Compound & Theory & Remark & Result \\
\hline
Nb₃Au electrode on amorphous HfSiO₄ & ML-r²SCAN & a learned potential made the glass & unrelaxed W_ad 1.25 J/m² \\
amorphous SiO2/HfO2 with an oxide layer of 75% Gd and 25% La & ML-r²SCAN & a learned potential made the glass; this method failed a lab check; the HfO2 is largely crystalline & shift in threshold voltage -0.506 V \\